Machine-learning estimates for real and hypothetical materials

formula	space group	functional	largest squared electromechanical coupling factor for thickness-shear vibration [%]
NdO₆Sc₂Y	I4̄m2, tetragonal	ML-r2SCAN meta-GGA	0.6
F₆GaTlV	P312, trigonal	ML-r²SCAN+U and HSE06	0.2